Estimates from a network trained on simulations (not calculations).

melt-quenched amorphous Si0.894B0.106:H (34 at.% H, density 2.329 g/cm³) by ML-r2SCAN+rVV10 (remark: a learned potential made the glass) -> Young's modulus 106 GPa
amorphous Y64Zr24Lu6Ti6 oxide by ML-r2SCAN+rVV10 (remark: a learned potential made the glass) -> Young's modulus 121 GPa
melt-quenched amorphous Sn26.1Ge4.1In3.7O66 by ML-r2SCAN+rVV10 (remark: a learned potential made the glass) -> Young's modulus 120 GPa
amorphous In37B30Nd29Si4 oxide by ML-r2SCAN+rVV10 (remark: a learned potential made the glass) -> Young's modulus 84 GPa
amorphous S44Hf37In10Zn9 oxide by ML-r2SCAN+rVV10 (remark: a learned potential made the glass) -> Young's modulus 69 GPa
amorphous Cr46B28W26 at 3.254 g/cm³ by ML-r2SCAN+rVV10 (remark: a learned potential made the glass) -> Young's modulus 451 GPa
melt-quenched amorphous Mg28.5Ge19.8O19.1N32.6 by ML-r2SCAN+rVV10 (remark: a learned potential made the glass) -> Young's modulus 128 GPa
melt-quenched amorphous silicon-phosphorus-carbon (4 at.% Si, 2 at.% P and 94 at.% C, density 3.424 g/cm³) by ML-r2SCAN+rVV10 (remark: a learned potential made the glass) -> Young's modulus 708 GPa
N0.69Si0.31 glass (2.895 g/cm3) by ML-r2SCAN+rVV10 (remark: a learned potential made the glass) -> Young's modulus 265 GPa
amorphous Ti83Sc13Ga4 oxynitride with 50% N by ML-r2SCAN+rVV10 (remark: a learned potential made the glass) -> Young's modulus 158 GPa
melt-quenched amorphous germanium-tellurium-selenium (42 at.% Ge, 45 at.% Te and 13 at.% Se) by ML-r2SCAN+rVV10 (remark: a learned potential made the glass) -> Young's modulus 25 GPa
melt-quenched amorphous Nb11Zr10.1Si5.4Ge5O68.5 by ML-r2SCAN+rVV10 (remark: a learned potential made the glass) -> Young's modulus 81 GPa
melt-quenched amorphous Al27.6B12.4O60 by ML-r2SCAN+rVV10 (remark: a learned potential made the glass) -> Young's modulus 124 GPa
amorphous Fe71B18Nb11 by ML-r²SCAN (remark: a learned potential made the glass; the modulus is about 15% above a fully relaxed glass's) -> Young's modulus 165 GPa
melt-quenched amorphous Mg33.3B8.9Na7.4O50.4 by ML-r2SCAN+rVV10 (remark: a learned potential made the glass) -> Young's modulus 94 GPa
melt-quenched amorphous germanium-tellurium-selenium (22 at.% Ge, 56 at.% Te and 22 at.% Se) by ML-r2SCAN+rVV10 (remark: a learned potential made the glass) -> Young's modulus 18 GPa
melt-quenched amorphous Hf21.8W5.1Ti4.7O68.4 by ML-r2SCAN+rVV10 (remark: a learned potential made the glass) -> Young's modulus 115 GPa
amorphous Al9Te91 by ML-r2SCAN+rVV10 (remark: a learned potential made the glass) -> Young's modulus 20 GPa
melt-quenched amorphous boron-carbon (24 at.% B and 76 at.% C, density 2.254 g/cm³) by ML-r2SCAN+rVV10 (remark: a learned potential made the glass) -> Young's modulus 276 GPa
amorphous N42H34Si24 at 2.341 g/cm³ by ML-r2SCAN+rVV10 (remark: a learned potential made the glass) -> Young's modulus 122 GPa
melt-quenched amorphous Y33.5Ti5.4O61.1 by ML-r2SCAN+rVV10 (remark: a learned potential made the glass) -> Young's modulus 115 GPa
melt-quenched amorphous Ga14.3Sn13.5Zn11.9O60.3 by ML-r2SCAN+rVV10 (remark: a learned potential made the glass) -> Young's modulus 116 GPa
melt-quenched amorphous Mg22.4Zr18.4O59.2 by ML-r2SCAN+rVV10 (remark: a learned potential made the glass) -> Young's modulus 134 GPa
melt-quenched amorphous P26.3Ba9.7O40.9N23 by ML-r2SCAN+rVV10 (remark: a learned potential made the glass) -> Young's modulus 60 GPa